Al (P63/mmc), dilute Mo solute | ML-r²SCAN | heat of solution with respect to the pure elemental solute -0.71 eV
W (Im-3m), dilute Au solute | ML-r²SCAN | heat of solution with respect to the pure elemental solute 2.01 eV